formula	symmetry	theory	reflectance (650 nm) [%]
NpSn2S4	Cmcm	ML-r²SCAN+rVV10	33.4
YIrSn4Ga	P2/m	ML-DFT (r2SCAN)	58.8
Sr4TiOsO8	Cmmm	ML-DFT (r2SCAN)	15.6
La3Pt4In4	Immm	ML-DFT (r2SCAN)	51.9
Zr13ScTiTc2Pt2	P-1	ML-DFT (r2SCAN)	58.8
Rh2ZnB	Cmcm	ML-DFT (r2SCAN)	50.5
La4Y2Al9Si3	Imm2	ML-DFT (r2SCAN)	55.0
Au2MgPt3As4	Fmmm	ML-DFT (r2SCAN)	53.4
Ru2AuZn9	P4/mmm	ML-DFT (r2SCAN)	58.1
MgNbOsIr	R-3m	ML-DFT (r2SCAN)	55.0
PtZn2Al8	C2/m	ML-DFT (r2SCAN)	73.3
CaAg7Zn5	Imm2	ML-DFT (r2SCAN)	82.0
La2ZnS3	I4/mmm	ML-DFT (r2SCAN)	28.1
Y2Pt3AgGa4	P-4m2	ML-DFT (r2SCAN)	65.3
Ti5In2BiWAu3	Cmcm	ML-DFT (r2SCAN)	54.8
YPdAg	Cmcm	ML-DFT (r2SCAN)	58.5
ScTaRuZn	F-43m	ML-DFT (r2SCAN)	57.1
Y3Cu2Ir3	Cmcm	ML-DFT (r2SCAN)	54.5
NiCu5Ga2	P4/mmm	ML-DFT (r2SCAN)	68.4
La2Pt4InGe	Amm2	ML-DFT (r2SCAN)	50.7
Zn3Si13	Amm2	ML-DFT (r2SCAN)	38.4
Ir2SnH	Pmmn	ML-DFT (r2SCAN)	51.5
PtZnAg2	C222	ML-DFT (r2SCAN)	66.4
Zr16Sb9AsPRh3	C222	ML-DFT (r2SCAN)	51.6